According to ML-r2SCAN meta-GGA, YNi2Hg2 (space group Fddd) has an intraband plasma frequency of 3.7 eV.
According to ML-r2SCAN meta-GGA, Al3Ni2Ga intermetallic (space group No. 227) has an intraband plasma frequency of 3.8 eV.
According to ML-r2SCAN+rVV10, LiGe8Bi7 (space group No. 51) has an intraband plasma frequency of 3.2 eV.
According to ML-r2SCAN meta-GGA, YZr2NbAl5Si2Ir (space group No. 65) has an intraband plasma frequency of 3.1 eV.
At the ML-r2SCAN meta-GGA level, Ta4Zn3Pt intermetallic (space group No. 5) shows an intraband plasma frequency of 3.1 eV.
According to ML-r2SCAN+rVV10, TiScSe3 (space group Pnma) has an intraband plasma frequency of 0.7 eV.
At the ML-r2SCAN meta-GGA level, FeGa2Sn intermetallic (space group No. 82) shows an intraband plasma frequency of 2.2 eV.
According to ML-r2SCAN meta-GGA, MnPtZnGa intermetallic (space group No. 119) has an intraband plasma frequency of 4.5 eV.